Predictions of a model fitted to DFT for known or invented materials.

## AcBiO3 in P-1
ML-r2SCAN+U results
predicted least direct gap: 3.3 eV

## SrAg₂TiSe₄ in I4̄2m, tetragonal
ML-DFT-HSE06 results
predicted least direct gap: 1.5 eV

## Sr₂AcCoO₅ in Ama2, orthorhombic
ML-r2SCAN+U results
predicted least direct gap: 1.7 eV

## Na₃LiNiTeO₆ in C2, monoclinic
ML-DFT-HSE06 results
predicted least direct gap: 4.1 eV

## double perovskite Sr₂TmSbO₆
ML-DFT-HSE06 results
remark: 4f levels left out
predicted least direct gap: 5.9 eV

## ScWN₃ in Pna2₁, orthorhombic
ML-HSEsol results
predicted least direct gap: 2.4 eV

## SiWO₅ in Pmn2₁, orthorhombic
ML-r2SCAN+U results
predicted least direct gap: 2.9 eV

## AgCaF₃ in P2₁/m, monoclinic
ML-DFT-r2SCAN results
predicted least direct gap: 2.5 eV

## PbCu₂SiTe₄ in P3₁21, trigonal
ML-DFT-HSE06 results
predicted least direct gap: 1.2 eV

## SrMn₅Ni₁₁P₄O₃₀ in P3, trigonal
ML-r2SCAN+U results
predicted least direct gap: 1.3 eV

## Ba2MnCd2Pt6O17 in R-3m
ML-r2SCAN+U results
predicted least direct gap: 1.3 eV

## GdRhTe in F4̄3m, cubic
ML-DFT-r2SCAN results
predicted least direct gap: 0.6 eV

## GaBrF6 in P21
ML-DFT-HSE06 results
predicted least direct gap: 5.1 eV

## GaB₃O₆ in Cc, monoclinic
ML-DFT-r2SCAN results
predicted least direct gap: 5.5 eV

## CsNaSn₂ in P2₁/c, monoclinic
ML-DFT-r2SCAN results
predicted least direct gap: 1.2 eV

## K₂Zn₅P₄ in R3m, rhombohedral
ML-DFT-r2SCAN results
predicted least direct gap: 1.0 eV

## La₂TeMo₂O₁₀ in Pna2₁, orthorhombic
ML-r2SCANh results
predicted least direct gap: 3.7 eV

## C₂₀H₂₄Cl₂N₈O₆Se₂ in P1̄, triclinic
ML-r2SCAN+rVV10 results
predicted least direct gap: 2.8 eV

## Mg₂MnAl₂V₃O₂(RhO₄)₄(OH)F in P1, triclinic
ML-r2SCAN+U results
predicted least direct gap: 1.0 eV

## Li₂FeSiS₄ in Pmn2₁, orthorhombic
ML-DFT-r2SCAN results
predicted least direct gap: 1.3 eV

## H₃TmO₃ in R3, rhombohedral
ML-DFT-HSE06 results
remark: 4f levels left out
predicted least direct gap: 6.6 eV

## LaPbO₃ in C2/m, monoclinic
ML-r2SCAN+U results
predicted least direct gap: 1.6 eV

## CuAuS₄ in P2₁/m, monoclinic
ML-DFT-r2SCAN results
predicted least direct gap: 0.9 eV

## Cs₂SrCeS₄ in P2/m, monoclinic
ML-r2SCAN+rVV10 results
predicted least direct gap: 1.2 eV